Mo6Co6C (space group Fd-3m), neutral V_Mo, under molybdenum-rich conditions by ML-r2SCAN => ΔEf 2.52 eV
LiSr4BiS3 (space group P-3m1), neutral V_S, under sulfur-rich conditions by ML-r²SCAN+rVV10 => ΔEf 5.31 eV
Ag2HfWO6 (space group P-4), neutral V_O, under oxygen-rich conditions by ML-r2SCAN => ΔEf 4.16 eV
Co7InP2 (space group P4/mmm), neutral P vacancy, P-rich by ML-r2SCAN => ΔEf 3.04 eV
ordered TiGe0.5Si0.5 (space group P2_1/m), neutral V_Si, under silicon-rich conditions by ML-r2SCAN => ΔEf 2.54 eV
KGd2RuO6 (space group P2_1/c), neutral V_O, under oxygen-rich conditions by ML-r2SCAN => ΔEf 3.77 eV
Na3YIn2S6 (space group C2/m), neutral V_Y, under yttrium-rich conditions by ML-r²SCAN+rVV10 => ΔEf 9.53 eV
CoFe(PO4)2 (space group P1), neutral V_O, under oxygen-rich conditions by ML-r²SCANh => ΔEf 2.18 eV
YGaO3 (space group Pnma), neutral Ga vacancy, Ga-rich by ML-r2SCAN => ΔEf 9.53 eV
Fe6CoIn (space group P4/mmm), neutral V_Fe, under iron-rich conditions by ML-r2SCAN => ΔEf 1.34 eV
BaZr2Si3Ge (space group Amm2), neutral V_Zr, under zirconium-rich conditions by ML-r2SCAN => ΔEf 3.27 eV
YBaPO (space group R-3m), neutral V_Ba, under barium-rich conditions by ML-r2SCAN => ΔEf 4.30 eV
Mg3BeTe4 (space group I-42m), neutral V_Mg, under magnesium-rich conditions by ML-r²SCAN+rVV10 => ΔEf 4.15 eV
K2Cs2SnSe4 (space group Fddd), neutral V_Cs, under cesium-rich conditions by ML-r2SCAN => ΔEf 3.81 eV
BiAlTeCl4 (space group I-4), neutral V_Te, under tellurium-rich conditions by ML-r²SCAN+rVV10 => ΔEf 1.41 eV
Li5BePSiO8 (space group P-42m), neutral O vacancy, O-rich by ML-r2SCAN => ΔEf 5.40 eV